amorphous As22Sb14Se64 by ML-HSE06 (remark: a learned potential made the glass) -> predicted bandgap energy with band tails omitted 1.95 eV
GaSb/Al₀.₉₃₇₅In₀.₀₆₂₅As heterojunction (substrate: GaAs(001)) by ML-HSE06+SOC (remark: this method failed a lab check) -> conduction band lineup (second layer measured from the first layer) -0.05 eV
rock-salt NiO (100) with a fcc Au (100) overlayer, coincidence cell 2 by ML-r2SCAN+rVV10 with HSE06 band edges (remark: this method failed a lab check) -> n-type barrier height 2.88 eV
orthorhombic N₂Sc₄Zr (100) in No. 36 by ML-r²SCAN -> work function 3.11 eV
orthorhombic BaBr₂ (100) with a tetragonal Ta₅Si₃ (110) overlayer, coincidence cell 2 by ML-r2SCAN+rVV10 with HSE06 band edges (remark: this method failed a lab check) -> n-type barrier height 1.43 eV
tetragonal As₄La₁₂S₃Se₃Te₂ in No. 111 by ML-HSE06 -> predicted VBM–CBM gap 0.00 eV
a-SiO₂/a-HfO₂ interface with W–Yb oxide interlayer (cation ratio 75:25) by ML-r²SCAN (remark: a learned potential made the glass; this method failed a lab check; the HfO2 is largely crystalline) -> ΔV_th -0.144 V
trigonal Al₅₁Ca₄Cr₇ in No. 164 by ML-r²SCAN -> predicted VBM–CBM gap 0.00 eV
NiAl (110) bonded to ZnO (112̄0) by ML-r2SCAN+rVV10 with HSE06 band edges -> n-type barrier height -0.07 eV
triclinic K₂MgPr₂Te₇Zn₂ in No. 2 by ML-r2SCAN and r2SCAN+rVV10 -> high-frequency dielectric constant 6.63
GaP/MgSe₀.₅₆₂₅S₀.₄₃₇₅ heterojunction (substrate: GaAs(110)) by ML-HSE06+SOC (remark: this method failed a lab check) -> conduction band lineup (second layer measured from the first layer) 0.33 eV
rhombohedral Pt₇Sn₂Sr₃ in No. 166 by ML-r²SCAN -> predicted VBM–CBM gap 0.00 eV